Estimated by a model fitted to DFT

crystal & space group & system & method & remark & transition level above valence band (-1/-2) [eV] \\
\hline
α-Al2O3 & R-3c & Na on Al's site next to Sc on Al's site & estimated HSE06 & shallow levels aren't counted & 1.64 \\